Surrogate-model predictions

The magnesium–cobalt complex (Mg(In)–Co(i)) in bixbyite indium(III) oxide in Ia-3, no. 206 was studied in ML-estimated HSE (remark: shallow levels aren't counted), where its transition level below conduction band (+1/0) equals 0.08 eV.

Within estimated HSE, interstitial N next to interstitial Na in wurtzite AlN in P63mc (remark: shallow levels aren't counted) is found to have a transition level below conduction band (+2/+1) of 4.31 eV.

Interstitial Cr next to interstitial Fe in diamond cubic Si in Fd-3m was studied in surrogate HSE (remark: shallow levels aren't counted), where its transition level below conduction band (+2/+1) equals 0.71 eV.

The tantalum–titanium complex (TaHf–TiHf) in ferroelectric orthorhombic hafnia was studied in ML-HSE (remark: shallow levels aren't counted), where its transition level below conduction band (0/-1) equals 1.26 eV.

The yttrium–beryllium complex (Y(Si)–Be(i)) in α-quartz silica was studied in ML-predicted HSE (remark: shallow levels aren't counted), where its transition level below conduction band (+2/+1) equals 7.68 eV.

Within surrogate HSE, As on La's site next to interstitial F in hexagonal La2O3 in P-3m1 (remark: shallow levels aren't counted) is found to have a transition level below conduction band (-3/-5) of 0.68 eV.

The arsenic–hydrogen complex (As(O)–H(i)) in magnesium oxide (MgO) in Fm-3m, no. 225 was studied in ML-estimated HSE (remark: shallow levels aren't counted), where its transition level below conduction band (+1/0) equals 4.59 eV.